Surrogate-model predictions

ML-HSE06 gives one Mg atom in place of a host W atom with a single N atom replacing S as its nearest neighbour in tungstenite (WS2) (space group P63/mmc) a binding energy for Mg_W(0) + N_S(-1) → Mg_W–N_S(-1) of 0.58 eV. ML-estimated HSE06 gives interstitial vanadium neighboring interstitial Cr in monoclinic HfO₂ (space group P2₁/c, No. 14) a binding energy of the complex for neutral pair from neutral constituents (isolated defects minus complex) of 0.79 eV. ML-predicted HSE06 gives C on Si's site next to Sc on Si's site in alpha-quartz SiO2 an energy gain upon C_Si(+1) + Sc_Si(0) → C_Si–Sc_Si(+1) of 1.35 eV. estimated HSE06 gives substitutional rhenium on the hafnium sublattice next to an extra, interstitial potassium atom in hafnon, HfSiO4 a charge-conserving binding energy for Re_Hf(+3) + K_i(+1) → Re_Hf–K_i(+4) of -0.85 eV. ML-predicted HSE06 gives the V_Ti defect adjacent to Fe on the Ti sublattice in antiferrodistortive SrTiO3 a binding energy with pair and constituents neutral of 0.19 eV. ML-HSE06 gives Mn at an interstitial site in the first coordination shell of Ag substituting for Si in Si-I a stabilization energy of the pair in Ag_Si(-1) + Mn_i(0) → Ag_Si–Mn_i(-1) of 1.85 eV. estimated hybrid DFT (HSE06) predicts that a complex of a Bi dopant on a Si site and a vanadium dopant on a Si site in 4H-SiC has an Eb (neutral pair from neutral constituents, > 0 is attractive) of 1.3 eV. ML-predicted HSE06 gives a vacancy of O next to interstitial Al in θ-Al2O3 a binding energy (positive if they attract) (between neutral defects) of 2.55 eV. surrogate HSE06 predicts that Ge on Ga's site next to Y on Ga's site in alpha-GaN has a binding energy (Fermi level at the valence band's top) of 0.06 eV. ML-estimated HSE06 predicts that a Ta_Mo substitution next to tungsten substituting for molybdenum in bulk 2H-MoS2 has a fixed-charge binding energy for Ta_Mo(-1) + W_Mo(0) → Ta_Mo–W_Mo(-1) of -0.13 eV. ML-estimated HSE06 gives I on the O site paired with substitutional Te on the O sublattice in monoclinic ZrO2 (space group P21/c) a binding energy of the neutral pair of 0.71 eV. surrogate HSE06 gives the Te_O substitutional defect and substitutional Cu on the Zn site on neighbouring sites in wurtzite ZnO a E_B (neutral) of 0.57 eV. surrogate HSE06 gives the first-neighbour pair formed by the Na_B substitutional defect and Hf occupying one B site in cubic BN a binding energy at E_F = mid-gap of 1.84 eV. ML-HSE06 predicts that the Hf_Al-K_Al pair in wurtzite AlN has a charge-neutral pair binding energy of 4.17 eV. ML-estimated HSE06 gives F substituting for O beside Be on the Sn site in rutile SnO2 a binding energy for Be_Sn(+1) + F_O(+1) → Be_Sn–F_O(+2) of 0.43 eV. estimated HSE06 predicts that a single Sc atom replacing Hf with a single Zn atom replacing Hf as its nearest neighbour in Hf0.5Zr0.5O2 in hafnia's polar orthorhombic form, with Hf and Zr in alternate (001) planes has a neutral complex dissociation energy of 0.82 eV.